Surrogate-model predictions

monoclinic HfO2 in P21/c, Br on O's site next to F on O's site by estimated HSE (remark: shallow levels aren't counted) => charge-state transition level (0/2-) referenced to the VBM 5.48 eV
diamond-cubic Ge in Fd-3m, N on Ge's site next to interstitial Li by surrogate HSE => binding energy E$_{b}$ for N$_\text{Ge}$′ + Li$_\text{i}^{•}$ ⇌ (N$_\text{Ge}$–Li$_\text{i}$)$^{×}$ (positive if bound) 0.98 eV
tungsten diselenide (WSe$_{2}$) in P6$_{3}$/mmc, No. 194, platinum hopping between interstitial positions, bulk 2H, 2+ charge state by estimated r²SCAN => migration barrier 1.38 eV
gallium arsenide (GaAs), pair made of silver substituting for gallium and strontium substituting for gallium by ML-HSE => binding energy E$_{b}$ for Fermi energy at the valence band edge (positive if bound) 0.44 eV
ordered Hf$_{0.5}$Zr$_{0.5}$O$_{2}$ in Pc, No. 7, pair made of silver substituting for hafnium and strontium substituting for hafnium, ordered alloy structure by ML-predicted HSE => binding energy E$_{b}$ for Ag$_\text{Hf}^{×}$ + Sr$_\text{Hf}^{×}$ ⇌ (Ag$_\text{Hf}$–Sr$_\text{Hf}$)$^{×}$ (positive if bound) 1 eV
α-quartz silica, pair made of a vacant silicon site and fluorine at an interstitial site by ML-HSE (remark: shallow levels aren't counted) => charge-state transition level (0/-) referenced to the VBM 2.59 eV
cubic diamond (carbon), pair made of nitrogen at a substitutional site and fluorine at an interstitial site by estimated HSE => binding energy E$_{b}$ for Fermi energy at the valence band edge (positive if bound) 2.24 eV
aluminum nitride (AlN), pair made of lithium substituting for aluminum and a vacant aluminum site by ML-estimated HSE => binding energy E$_{b}$ for Li$_\text{Al}$′′ + Va$_\text{Al}^{×}$ ⇌ (Li$_\text{Al}$–Va$_\text{Al}$)′′ (positive if bound) 0.23 eV
rhodium (Rh), vacancy-mediated germanium diffusion on the rhodium sublattice by estimated r²SCAN => migration barrier 1.58 eV
silicon carbide (SiC) in P6$_{3}$mc, No. 186, vacancy-mediated cadmium diffusion on the silicon sublattice, 4H, 3- charge state by estimated r²SCAN => migration barrier 3.26 eV
InGaAs2 in P-4m2, W migration by the interstitial mechanism, ordered zinc-blende, charge +2 by surrogate r²SCAN => migration barrier 0.98 eV
h-boron nitride, pair made of silicon substituting for boron and zirconium substituting for boron by ML-HSE (remark: shallow levels aren't counted) => charge-state transition level (+/0) referenced to the VBM 2.83 eV
MgO in Fm-3m, interstitial F next to interstitial H by estimated HSE (remark: shallow levels aren't counted) => charge-state transition level (2+/+) referenced to the VBM 0.13 eV
rhombohedral LaAlO3 in R-3c, Fe on Al's site next to interstitial Ni by estimated HSE => binding energy E$_{b}$ for Fe$_\text{Al}^{×}$ + Ni$_\text{i}^{••}$ ⇌ (Fe$_\text{Al}$–Ni$_\text{i}$)$^{••}$ (positive if bound) 0.29 eV
zircon-type ZrSiO$_{4}$, pair made of oxygen on the silicon site and scandium substituting for silicon by ML-HSE => binding energy E$_{b}$ for O$_\text{Si}$′ + Sc$_\text{Si}$′ ⇌ (O$_\text{Si}$–Sc$_\text{Si}$)′′ (positive if bound) 0.32 eV
zinc selenide (ZnSe), pair made of a vacant selenium site and carbon at an interstitial site by ML-HSE => binding energy E$_{b}$ for Va$_\text{Se}^{••}$ + C$_\text{i}$′ ⇌ (Va$_\text{Se}$–C$_\text{i}$)$^{•}$ (positive if bound) 2.11 eV
β-Si3N4 in P63/m, Si on N's site next to Sn on Si's site by ML-predicted HSE => binding energy E$_{b}$ for Fermi energy at the conduction band edge (positive if bound) 0.51 eV
rutile germanium dioxide in P4$_{2}$/mnm, No. 136, pair made of a vacant germanium site and cobalt at an interstitial site by ML-HSE => binding energy E$_{b}$ for Va$_\text{Ge}$′ + Co$_\text{i}^{••}$ ⇌ (Va$_\text{Ge}$–Co$_\text{i}$)$^{•}$ (positive if bound) 4.21 eV
zinc-blende ZnS in F-43m, No. 216, pair made of zirconium substituting for zinc and zirconium substituting for zinc by ML-estimated HSE => binding energy E$_{b}$ for Fermi energy at the valence band edge (positive if bound) -1.59 eV
zinc-blende SiGe in F-43m, interstitial Cu next to interstitial Li, an ordered alloy by surrogate HSE (remark: shallow levels aren't counted) => charge-state transition level (2+/0) referenced to the VBM 0.59 eV
wurtzite BeO in P63mc, interstitial C next to interstitial Cl by ML-HSE => binding energy E$_{b}$ for C$_\text{i}^{••••}$ + Cl$_\text{i}^{•}$ ⇌ (C$_\text{i}$–Cl$_\text{i}$)$^{•••••}$ (positive if bound) -2.13 eV
gallium nitride (GaN), pair made of arsenic substituting for nitrogen and barium substituting for gallium by ML-estimated HSE (remark: shallow levels aren't counted) => charge-state transition level (2+/+) referenced to the VBM 0.46 eV
HfSiO4 in I41/amd, Mg on Si's site next to a vacancy of Si by ML-estimated HSE => binding energy E$_{b}$ for Mg$_\text{Si}^{••}$ + Va$_\text{Si}^{×}$ ⇌ (Mg$_\text{Si}$–Va$_\text{Si}$)$^{••}$ (positive if bound) 1.84 eV
cubic Y2O3 in Ia-3, Cl on O's site next to Zn on Y's site by ML-predicted HSE (remark: shallow levels aren't counted) => charge-state transition level (4+/2+) referenced to the VBM 0.33 eV
c-indium oxide, pair made of boron substituting for indium and lithium substituting for indium by estimated HSE => binding energy E$_{b}$ for B$_\text{In}^{×}$ + Li$_\text{In}$′ ⇌ (B$_\text{In}$–Li$_\text{In}$)′ (positive if bound) 0.64 eV
alpha-alumina in R-3c, No. 167, pair made of manganese substituting for aluminum and tin substituting for aluminum by estimated HSE (remark: shallow levels aren't counted) => charge-state transition level (2+/+) referenced to the VBM 1.76 eV
silicon (Si), pair made of tin at a substitutional site and potassium at an interstitial site by ML-HSE => binding energy E$_{b}$ for Sn$_\text{Si}^{×}$ + K$_\text{i}^{•}$ ⇌ (Sn$_\text{Si}$–K$_\text{i}$)$^{•}$ (positive if bound) 0.1 eV
antiferrodistortive strontium titanate, pair made of fluorine at an interstitial site and potassium at an interstitial site by ML-estimated HSE => binding energy E$_{b}$ for Fermi energy at mid-gap (positive if bound) 0.24 eV
cadmium telluride (CdTe), pair made of tin substituting for cadmium and fluorine at an interstitial site by estimated HSE (remark: shallow levels aren't counted) => charge-state transition level (+/-) referenced to the VBM 1.21 eV
molybdenum (Mo), vacancy-mediated selenium diffusion on the molybdenum sublattice by ML-predicted r²SCAN => migration barrier 1.58 eV
hexagonal lanthanum oxide in P-3m1, No. 164, pair made of strontium substituting for lanthanum and potassium at an interstitial site by surrogate HSE (remark: shallow levels aren't counted) => charge-state transition level (+/0) under the CBM 4.83 eV
AlAs in F-43m, Mo migration by the interstitial mechanism, zinc-blende, charge +1 by ML-estimated r²SCAN => migration barrier 1.23 eV